Estimates for ideal, clean interfaces

## Zr(0001)–B-ended ZrB$_2$(0001) (aluminium diboride structure) interface
ML-r2SCAN+rVV10 results
remark: this method has passed no lab check, and failed one on pairs that react
separation work: 8 J/m²